# A fitted model's guesses for materials that may not exist

[ML-HSE06 + spin-orbit coupling] junction between In0.125Ga0.875As and AlAs on a (001) GaSb substrate (remark: this method failed a lab check): hole barrier from the first layer into the second = 0.50 eV
[ML-HSE06 + spin-orbit coupling] junction between Si and Al0.3125Ga0.6875P0.625Sb0.375 on a (001) Si0.625Ge0.375 substrate (remark: this method failed a lab check): hole barrier from the first layer into the second = -0.52 eV
[ML-HSE06 + spin-orbit coupling] junction between Ga0.3125Al0.6875N and In0.1875Ga0.8125N on a (10−10) GaN substrate (remark: this method failed a lab check): hole barrier from the first layer into the second = -0.56 eV
[ML-HSE06 + spin-orbit coupling] InP0.5625Sb0.4375/GaSb on GaSb(001) (remark: this method failed a lab check): hole barrier from the first layer into the second = -0.35 eV
[ML-HSE06 + spin-orbit coupling] junction between In0.125Al0.875As0.3125P0.6875 and Al0.0625Ga0.9375As on a (001) GaAs substrate (remark: this method failed a lab check): hole barrier from the first layer into the second = -0.71 eV
[ML-HSE06 + spin-orbit coupling] junction between GaSb and In0.875Ga0.125As0.5P0.5 on a (001) GaSb substrate (remark: this method failed a lab check): hole barrier from the first layer into the second = 0.62 eV
[ML-HSE06 + spin-orbit coupling] junction between In0.3125Ga0.6875As0.375Sb0.625 and CdS0.625Te0.375 on a (001) GaSb substrate (remark: this method failed a lab check): hole barrier from the first layer into the second = 0.95 eV
[ML-HSE06 + spin-orbit coupling] junction between Si0.1875Ge0.8125 and Si0.75Ge0.25 on a (001) GaAs substrate (remark: this method failed a lab check): hole barrier from the first layer into the second = 0.32 eV
[ML-HSE06 + spin-orbit coupling] junction between Al0.6875Ga0.3125Sb and In0.125Al0.875Sb on a (001) GaSb substrate (remark: this method failed a lab check): hole barrier from the first layer into the second = 0.04 eV
[ML-HSE06 + spin-orbit coupling] In0.125Al0.75Ga0.125N/In0.25Ga0.75N on GaN(10−10) (remark: this method failed a lab check): hole barrier from the first layer into the second = -0.58 eV
[ML-HSE06 + spin-orbit coupling] junction between Al0.75Ga0.25As0.0625Sb0.9375 and Zn0.4375Cd0.5625Te on a (110) CdSe0.6875Te0.3125 substrate (remark: this method failed a lab check): hole barrier from the first layer into the second = 0.48 eV
[ML-HSE06 + spin-orbit coupling] In0.6875Al0.3125As0.5625Sb0.4375/In0.25Al0.75As0.75Sb0.25 on InP(001) (remark: this method failed a lab check): hole barrier from the first layer into the second = 0.53 eV
[ML-HSE06 + spin-orbit coupling] junction between In0.75Ga0.25As0.875Sb0.125 and In0.375Ga0.625As0.5Sb0.5 on a (001) In0.7Al0.3As substrate (remark: this method failed a lab check): hole barrier from the first layer into the second = -0.25 eV
[ML-HSE06 + spin-orbit coupling] CdS0.6875Se0.3125/InP on InP(001) (remark: this method failed a lab check): hole barrier from the first layer into the second = -0.64 eV
[ML-HSE06 + spin-orbit coupling] junction between InP and GaAs0.0625Sb0.9375 on a (001) GaSb substrate (remark: this method failed a lab check): hole barrier from the first layer into the second = -0.79 eV
[ML-HSE06 + spin-orbit coupling] In0.0625Ga0.9375As/Hg0.375Cd0.625S on InP(001) (remark: this method failed a lab check): hole barrier from the first layer into the second = 1.09 eV